Estimated by a model fitted to DFT

We ran ML-estimated r2SCAN+rVV10 on a bcc Li(110)/orthorhombic Cr$_3$C$_2$(001) stack and found that its work of separation is 2.14 J/m².